Estimates from a network trained on simulations (not simulated directly):

Calculations on cubic BN (100) contacted by orthorhombic Ru4Si3 (001), lattice match 2 with ML-r²SCAN+rVV10 with HSE06 band edges (remark: this method failed a lab check) yield a Schottky barrier Φ_n of 3.59 eV.